RhGaO3 (space group P63/mmc), Rh migration by the vacancy mechanism, charge: 3, path: the easiest by ML-r2SCAN on a learned potential's paths -> migration energy ΔEm 2.87 eV